Approximate values from a learned model (not calculations):

Formula; Space group; Method; Shear modulus [GPa]
Ag2SiTeSe2; Cmc2_1; ML-DFT-r2SCAN; 13.5
ScV2Zn2; C2/m; ML-DFT-r2SCAN; 42.2